These notes report only estimates from a machine-learned model of what the named methods would give, not calculations or measurements. Some random noise has been added.

Applied to a single N interstitial and the Cl interstitial in adjacent positions in the rock-salt MgO lattice, estimated HSE06 gives the binding energy (neutral pair relative to its separate neutral parts, positive if bound) as about 2.4 eV.
Estimated HSE06 predicts the complex binding energy (sum of the two neutral formation energies minus that of the neutral pair) for a complex of Cu at an interstitial site and interstitial Na at nearest-neighbour separation in bulk 2H-WS2 to be 1.02 eV.
If estimated HSE06 is used for one Ge atom in place of a host Zr atom adjacent to the W-on-Si substitution in zircon, ZrSiO4, the resulting defect binding energy (pair and separate parts all uncharged, positive means bound) is about 1.2 eV.
With exchange and correlation described by estimated HSE06, the neutral-pair binding energy (positive when the pair is more stable than its separate neutral parts) for an interstitial Al atom next to Cu at an interstitial site in rhombohedral LaAlO3 is about -0.22 eV.
Note that the estimated HSE06 binding energy (energy released when two neutral defects form a neutral pair) for the C_i defect next to an extra Cl atom between lattice sites in anatase TiO2 is 3.0 eV.
In the case of the Ge-on-Sc substitution next to Co substituting for Sc in bixbyite Sc2O3, the neutral binding energy (referenced to the two isolated neutral defects, positive if pairing is favoured) from estimated HSE06 is 0.61 eV.
Estimated binding energy for the nearest-neighbour configuration of a vacancy on the Ga sublattice and an interstitial B atom in zinc-blende GaAs (remark: all defects neutral) (estimated HSE06): 4.4 eV.
Applied to the P-on-Zr substitution with Cu on the Zr sublattice as its nearest neighbour in HfZrO4, estimated HSE06 gives the pair stabilization energy (energy saved by combining two neutral defects into a neutral complex) as 3.86 eV.
For reference, the estimated HSE06 neutral complex binding energy for the H interstitial and Na at an interstitial site in adjacent positions in the wurtzite AlN lattice is 2.3 eV.
System: Re at a site normally held by Si adjacent to the Ni interstitial in hafnon, HfSiO4 (remark: all defects neutral); functional: estimated HSE06; defect-pair binding energy: 5.6 eV.
The defect-pair binding energy (all species neutral, positive for attraction) that estimated HSE06 assigns to the 1NN complex of a single Co interstitial with a single C interstitial in HfO2 (Pca21) is about 3.4 eV.
For the binding energy (drop in energy from two distant neutral defects to one neutral pair) for the first-neighbour pair formed by an interstitial O atom and F substituting for O in La2O3, the estimated HSE06 value is about 3.21 eV.
For a system consisting of the nearest-neighbour configuration of Mo at a site normally held by Ga and one Hf atom in an interstitial position in GaP (F-43m), the estimated HSE06 neutral complex binding energy is 1.5 eV.
Going by estimated HSE06, the pairwise binding energy for a vacant In site paired with Fe on the In sublattice at nearest-neighbour distance in zinc-blende InP (remark: all defects neutral) should be 0.1 eV.
Applied to the nearest-neighbour configuration of the Ni_i defect and a single Zr atom replacing W in WSe2 (P63/mmc), estimated HSE06 gives the association energy (energy released on pairing, with all species neutral) as 1.4 eV.
Result for the 1NN complex of the N_i defect with a single O vacancy in La2O3, estimated HSE06 level, pair binding energy (energy of the isolated neutral defects minus that of the neutral pair): 6.2 eV.
The estimated HSE06 number for the binding energy (neutral pair relative to its separate neutral parts, positive if bound) of ZnTe containing Sr on the Zn sublattice and substitutional Sc on the Zn site as nearest neighbours is about 0.6 eV.
The estimated HSE06 data give the pair stabilization energy (energy saved by combining two neutral defects into a neutral complex) for Ni occupying one Ga site adjacent to one O atom in place of a host As atom in InGaAs2 (P-4m2) as 0.69 eV.
